Surrogate-model predictions

crystal; theory; ideal work of separation [J m-2]
Fm-3m CaS(100) on I-42m Cu2WS4(001); surrogate r2SCAN+rVV10; 0.27
I41md TaAs(001) on Fm-3m Pt(100); surrogate r2SCAN+rVV10; 4.64
F-43m LiAlSi(110) on I-42d MgGeP2(001); surrogate r2SCAN+rVV10; 1.36
film of cubic Mo3Ge(110) on fcc Pd(110); surrogate r2SCAN+rVV10; 5.53